Estimates for ideal, clean interfaces

- I4/m Nb₅Se₄(110)/P2/c ScNbO₄(010): ML-r2SCAN+rVV10 (remark: this method failed a lab check: work of separation) work of separation (WoS) 0.93 J/m2
- I4/mmm Hf₃Te₂(001)/P4̄2₁c Pd₄S(001): ML-r2SCAN+rVV10 work of separation (WoS) 1.66 J/m2